Estimated by a model fitted to DFT

fluorite calcium fluoride, Te-on-F substitution neighboring a Sn-on-Ca substitution
functional: estimated HSE06 hybrid DFT
binding energy E_b for Sn_Ca^- + Te_F^- ⇌ (Sn_Ca–Te_F)^2- (positive means attraction): 0.71 eV

β-Ga2O3 (C2/m), N on O's site next to interstitial N
functional: ML-estimated HSE06 hybrid DFT
binding energy E_b for N_O^0 + N_i^0 ⇌ (N_O–N_i)^0 (positive means attraction): 1.61 eV

aluminum nitride (AlN), Re-on-Al substitution neighboring a La-on-Al substitution
functional: ML-HSE06 hybrid DFT
binding energy E_b for E_F at midgap (positive means attraction): 0.32 eV

monoclinic ZrO2 (P21/c), N on O's site next to interstitial O
functional: estimated HSE06 hybrid DFT
binding energy E_b for E_F at midgap (positive means attraction): 0.29 eV

alpha-aluminium oxide (R-3c), Sb-on-Al substitution neighboring a Hf-on-Al substitution
functional: ML-HSE06 hybrid DFT
binding energy E_b for neutral pair from neutral constituents (positive means attraction): 1.34 eV

4H-silicon carbide (P63mc), Ge-on-Si substitution neighboring an Au-on-C substitution
functional: estimated HSE06 hybrid DFT
binding energy E_b for Au_C^+ + Ge_Si^0 ⇌ (Au_C–Ge_Si)^+ (positive means attraction): 0.16 eV

carbon (C) (Fd-3m), S on a lattice site neighboring Bi on a lattice site
functional: surrogate HSE06 hybrid DFT
binding energy E_b for Bi_C^+ + S_C^2+ ⇌ (Bi_C–S_C)^3+ (positive means attraction): -2.74 eV

zinc-blende AlAs (F-43m), La on Al's site next to interstitial Co
functional: surrogate HSE06 hybrid DFT
binding energy E_b for E_F at the CBM (positive means attraction): 0.18 eV

zinc-blende InP (F-43m), Be on In's site next to Cl on P's site
functional: estimated HSE06 hybrid DFT
binding energy E_b for neutral pair from neutral constituents (positive means attraction): 1.9 eV

diamond-cubic Ge (Fd-3m), Zn on Ge's site next to Zn on Ge's site
functional: estimated HSE06 hybrid DFT
binding energy E_b for Zn_Ge^2- + Zn_Ge^2- + h⁺ ⇌ (Zn_Ge–Zn_Ge)^3- (positive means attraction): -0.75 eV

molybdenite (molybdenum(IV) sulfide) (P63/mmc), Ta-on-Mo substitution neighboring a B-on-Mo substitution
functional: ML-predicted HSE06 hybrid DFT
binding energy E_b for B_Mo^2- + Ta_Mo^- ⇌ (B_Mo–Ta_Mo)^3- (positive means attraction): -0.72 eV

silicon (Si), Si self-interstitial neighboring interstitial Li
functional: estimated HSE06 hybrid DFT
binding energy E_b for Li_i^+ + Si_i^- + e⁻ ⇌ (Li_i–Si_i)^- (positive means attraction): 1.42 eV

monoclinic hafnium dioxide (P21/c), interstitial Na neighboring interstitial F
functional: ML-HSE06 hybrid DFT
binding energy E_b for E_F at midgap (positive means attraction): 0.67 eV

bixbyite indium sesquioxide (Ia-3), Be-on-In substitution neighboring an Al-on-In substitution
functional: ML-HSE06 hybrid DFT
binding energy E_b for E_F at the CBM (positive means attraction): -0.04 eV

HfZrO4 (Pc), Ca on Zr's site next to Ca on Zr's site, an ordered alloy
functional: ML-HSE06 hybrid DFT
binding energy E_b for neutral pair from neutral constituents (positive means attraction): 0.69 eV

beta-silicon nitride (P63/m), vacant Si site neighboring a B-on-Si substitution
functional: surrogate HSE06 hybrid DFT
binding energy E_b for neutral pair from neutral constituents (positive means attraction): 1.29 eV

gallium(III) arsenide (GaAs), Si-on-As substitution neighboring a Cl-on-As substitution
functional: ML-HSE06 hybrid DFT
binding energy E_b for Cl_As^0 + Si_As^- ⇌ (Cl_As–Si_As)^- (positive means attraction): 0.17 eV

alpha-quartz silicon dioxide (P3221), interstitial C neighboring a Ge-on-Si substitution
functional: estimated HSE06 hybrid DFT
binding energy E_b for Ge_Si^0 + C_i^2- ⇌ (Ge_Si–C_i)^2- (positive means attraction): 0.98 eV

zinc(II) oxide (ZnO), Mg-on-Zn substitution neighboring a Cd-on-Zn substitution
functional: ML-HSE06 hybrid DFT
binding energy E_b for neutral pair from neutral constituents (positive means attraction): 0.02 eV

gallium(III) nitride (GaN), La-on-Ga substitution neighboring a Hf-on-Ga substitution
functional: estimated HSE06 hybrid DFT
binding energy E_b for neutral pair from neutral constituents (positive means attraction): 0.12 eV

MgO (Fm-3m), As on O's site next to Li on Mg's site
functional: surrogate HSE06 hybrid DFT
binding energy E_b for As_O^+ + Li_Mg^- ⇌ (As_O–Li_Mg)^0 (positive means attraction): 1.13 eV

zinc-blende Si0.5Ge0.5 (F-43m), Sn-on-Ge substitution neighboring a Pt-on-Si substitution, ordered alloy phase
functional: surrogate HSE06 hybrid DFT
binding energy E_b for E_F at the CBM (positive means attraction): 0.14 eV

CuAu-I ordered In0.5Ga0.5As, interstitial Cu neighboring a Ba-on-Ga substitution, ordered alloy phase
functional: estimated HSE06 hybrid DFT
binding energy E_b for Ba_Ga^- + Cu_i^+ ⇌ (Ba_Ga–Cu_i)^0 (positive means attraction): 0.49 eV

InGaZnO4 (P2/m), P on In's site next to Y on Ga's site, an ordered alloy
functional: ML-HSE06 hybrid DFT
binding energy E_b for P_In^0 + Y_Ga^0 ⇌ (P_In–Y_Ga)^0 (positive means attraction): 0.43 eV

zinc-blende ZnS, interstitial Mn neighboring an Ag-on-Zn substitution
functional: ML-predicted HSE06 hybrid DFT
binding energy E_b for E_F at the CBM (positive means attraction): 0.2 eV

rutile germanium oxide, interstitial Cl neighboring a C-on-O substitution
functional: surrogate HSE06 hybrid DFT
binding energy E_b for E_F at the CBM (positive means attraction): 1.38 eV

h-boron nitride (P63/mmc), N on the B site neighboring a Hf-on-B substitution
functional: ML-predicted HSE06 hybrid DFT
binding energy E_b for neutral pair from neutral constituents (positive means attraction): 1.93 eV

zinc telluride (ZnTe), interstitial Mn neighboring a Lu-on-Zn substitution
functional: surrogate HSE06 hybrid DFT
binding energy E_b for Lu_Zn^+ + Mn_i^+ ⇌ (Lu_Zn–Mn_i)^2+ (positive means attraction): -0.06 eV

rhombohedral lanthanum aluminum oxide (R-3c), Sr-on-La substitution neighboring a B-on-La substitution
functional: estimated HSE06 hybrid DFT
binding energy E_b for B_La^3+ + Sr_La^0 ⇌ (B_La–Sr_La)^3+ (positive means attraction): 0.64 eV